Estimates for ideal, clean interfaces

Crystal, Functional, Remark, Result
CuBS₂(103) (I-42d) on top of PdF₄(100) (Fdd2), surrogate r2SCAN+rVV10, -, work per unit area to separate the interface into two free surfaces 1.4 J m⁻²
Ni(110) (Fm-3m) on top of WC(10-10) (P-6m2), surrogate r2SCAN+rVV10, -, work per unit area to separate the interface into two free surfaces 4.4 J m⁻²
ScPt(110) (Pm-3m) on top of HfGeTe₄(010) (Cmc2₁), surrogate r2SCAN+rVV10, this method failed a lab check: work of separation, work per unit area to separate the interface into two free surfaces 1 J m⁻²
WC(10-11) (P-6m2) on top of LiRhO₂(10-14) (R-3m), surrogate r2SCAN+rVV10, this method failed a lab check: work of separation, work per unit area to separate the interface into two free surfaces 3.3 J m⁻²
P-6m2 InSe(0001) on P63/mmc MoS2(0001), surrogate r2SCAN+rVV10, -, work per unit area to separate the interface into two free surfaces 0.2 J m⁻²
TaP(101) (I4₁md) on top of Na₂HgO₂(001) (I4/mmm), surrogate r2SCAN+rVV10, this method failed a lab check: work of separation, work per unit area to separate the interface into two free surfaces 1.2 J m⁻²
B₂O₃(01-11) (P3₁21) on top of CsAu(110) (Pm-3m), surrogate r2SCAN+rVV10, -, work per unit area to separate the interface into two free surfaces 0.4 J m⁻²
Pnma PtSi(100) on Pnma SrNbO3(010), surrogate r2SCAN+rVV10, -, work per unit area to separate the interface into two free surfaces 2.2 J m⁻²
Co₂AlSi₂(01-11) (P-3m1) on top of TiSi₂(010) (Cmcm), surrogate r2SCAN+rVV10, -, work per unit area to separate the interface into two free surfaces 2.9 J m⁻²
ThTe(100) (Pm-3m) on top of NdTe(100) (Fm-3m), surrogate r2SCAN+rVV10, -, work per unit area to separate the interface into two free surfaces 1.6 J m⁻²
Rh(111) (Fm-3m) on top of Na(111) (Im-3m), surrogate r2SCAN+rVV10, -, work per unit area to separate the interface into two free surfaces 1.7 J m⁻²
LiI(100) (Fm-3m) on top of SrO(100) (Fm-3m), surrogate r2SCAN+rVV10, -, work per unit area to separate the interface into two free surfaces 0.4 J m⁻²
VIr₃(100) (Pm-3m) on top of SrPd₅(10-10) (P6/mmm), surrogate r2SCAN+rVV10, -, work per unit area to separate the interface into two free surfaces 4.7 J m⁻²
Nb(110) on VB(101) (CrB structure), surrogate r2SCAN+rVV10, "this method has passed no lab check, and failed one on pairs that react", reversible work per unit area to separate the interface into two free surfaces 4.7 J m⁻²
Ru(0001) on Si-ended Mo5Si3(110) (W5Si3 structure), surrogate r2SCAN+rVV10, "this method has passed no lab check, and failed one on pairs that react", reversible work per unit area to separate the interface into two free surfaces 4.4 J m⁻²
Re(0001) bonded to MgTiO₃(0001), surrogate r2SCAN+rVV10, this method failed a lab check: a work of adhesion's change between two substrates, reversible work per unit area to separate the interface into two free surfaces 0.9 J m⁻²
Lu(10-11) (P6₃/mmc) on top of TaSe₃(001) (P2₁/m), surrogate r2SCAN+rVV10, -, work per unit area to separate the interface into two free surfaces 2.8 J m⁻²
PtCoO₂(0001) (R-3m) on top of NiSi(001) (Pnma), surrogate r2SCAN+rVV10, -, work per unit area to separate the interface into two free surfaces 5.3 J m⁻²
La₂O₃(01-11) (P-3m1) on top of BaTe₃(100) (P-42₁m), surrogate r2SCAN+rVV10, -, work per unit area to separate the interface into two free surfaces 0.4 J m⁻²
ScAl₃(111) (Pm-3m) on top of B₁₃C₂(01-12) (R-3m), surrogate r2SCAN+rVV10, -, work per unit area to separate the interface into two free surfaces 3.6 J m⁻²
LiPb(11-20) (R-3m) on top of TiSi₂(021) (Cmcm), surrogate r2SCAN+rVV10, -, work per unit area to separate the interface into two free surfaces 1.3 J m⁻²
VB₂(10-12) (P6/mmm) on top of NiAl(110) (Pm-3m), surrogate r2SCAN+rVV10, -, work per unit area to separate the interface into two free surfaces 3.6 J m⁻²
Ru₄Si₃(010) (Pnma) on top of ScAlN₂(010) (Pmc2₁) [wurtzite (10-10)], surrogate r2SCAN+rVV10, this method failed a lab check: work of separation, work per unit area to separate the interface into two free surfaces 2.3 J m⁻²
Ba₂ZnN₂(001) (I4/mmm) on top of AgBr(111) (Fm-3m), surrogate r2SCAN+rVV10, -, work per unit area to separate the interface into two free surfaces 0.9 J m⁻²
Fm-3m Pt(100) on I-42d ZnSnSb2(100), surrogate r2SCAN+rVV10, this method failed a lab check: work of separation, work per unit area to separate the interface into two free surfaces 3.1 J m⁻²
Nb₄N₅(001) (I4/m) on top of Sr₄As₂O(001) (I4/mmm), surrogate r2SCAN+rVV10, this method failed a lab check: work of separation, work per unit area to separate the interface into two free surfaces 1.5 J m⁻²
Na₂O(111) (Fm-3m) on top of BiVO₄(110) (C2/c), surrogate r2SCAN+rVV10, -, work per unit area to separate the interface into two free surfaces 1 J m⁻²
Ta₂N(11-2-1) (P-31m) on top of TiAl₃(101) (I4/mmm), surrogate r2SCAN+rVV10, -, work per unit area to separate the interface into two free surfaces 3.7 J m⁻²
ZrIr₃(111) (Pm-3m) on top of CaHI(001) (P4/nmm), surrogate r2SCAN+rVV10, this method failed a lab check: work of separation, work per unit area to separate the interface into two free surfaces 0.6 J m⁻²
W₅Si₃(100) (I4/mcm) on top of CaBr₂(010) (Pnnm), surrogate r2SCAN+rVV10, this method failed a lab check: work of separation, work per unit area to separate the interface into two free surfaces 0.7 J m⁻²
Mo₃Te₄(01-12) (R-3) on top of Tc(0001) (P6₃/mmc), surrogate r2SCAN+rVV10, -, work per unit area to separate the interface into two free surfaces 1.5 J m⁻²
V(110) bonded to B-terminated TaB₂(0001), surrogate r2SCAN+rVV10, "this method has passed no lab check, and failed one on pairs that react", reversible work per unit area to separate the interface into two free surfaces 5.7 J m⁻²